## Ra2Zr7O16 [R-3]
ML-DFT (r2SCAN) results
CBM effective mass: 3 m_e

## Rb<sub>2</sub>GeBr<sub>2</sub>F<sub>2</sub> [I4/mmm]
ML-r2SCAN+rVV10 results
CBM effective mass: 0.4 m_e

## FrTbZnSe<sub>3</sub> [P2/c]
ML-r2SCAN+rVV10 results
CBM effective mass: 0.6 m_e

## RbTmCoS<sub>3</sub> [Cmcm]
ML-r2SCAN+rVV10 results
CBM effective mass: 3 m_e

## CsRbAl<sub>4</sub>Ga<sub>2</sub>Cl<sub>16</sub> [R-3]
ML-r2SCAN+rVV10 results
CBM effective mass: 1.3 m_e

## Na<sub>2</sub>Tc<sub>2</sub>MoS<sub>6</sub> [Pbcn]
ML-DFT (r2SCAN) results
CBM effective mass: 2.1 m_e

## Ba3ScP3 [Pnma]
ML-r2SCAN+rVV10 results
CBM effective mass: 0.9 m_e

## SrAl<sub>2</sub>Br<sub>8</sub> [P2/c]
ML-r2SCAN+rVV10 results
CBM effective mass: 0.4 m_e